ML estimates for possibly hypothetical materials

## (31-1)-oriented Mo1 Na2 O12 Te4 surface in C2/c
ML-r2SCAN meta-GGA results
ionization energy: 6.51 eV

## Au2 Mg4 Pd1 in R-3m
ML-r2SCAN meta-GGA results
plasma frequency: 5.83 eV

## CsRbLuAgF6 in I4/m
ML-r2SCAN meta-GGA results
effective mass of a hole (m*h): 5.0 m_e

## Br1 In1 Mo1 Te2 in Pca2_1
ML-r2SCAN+rVV10 results
bulk modulus: 26.2 GPa

## Li4 Pt2 S1 Se5 Sn1 in P-1, Li self-interstitial (Li_i)
ML-r2SCAN with HSE06 band edges results
remark: further charges may be stable
ε(+1/0) − Ev: 1.72 eV

## Li2 O7 W2 in P-1, N at the O position (NO)
ML-HSE06 hybrid DFT results
remark: further charges may be stable
ε(+1/0) − Ev: 1.70 eV

## amorphous Se0.63Sb0.24As0.13
an ML model of a learned potential results
density: 4.88 g/cm³

## 1L ZrS2 supported on Ta2Se
ML-r2SCAN+rVV10 with HSE06 band edges results
remark: this method failed a lab check
ΦBn: 0.26 eV

## Be9 Po1 Se11 Zn3 in P3m1
ML-r2SCAN+rVV10 results
conduction-band effective mass: 0.41 m_e

## Ag3 As1 P2 Sr3 in Pnma
ML-r2SCAN meta-GGA results
estimated band gap: 0.29 eV

## Al with Cd in solid solution (400 K)
ML-r2SCAN meta-GGA results
free energy of grain boundary segregation: -0.40 eV

## Na2PtO2(001) [Immm]/HfO2(111) [Fm-3m]
ML-r2SCAN+rVV10 with HSE06 band edges results
valence band offset ΔEv (positive if lower in HfO2): 3.69 eV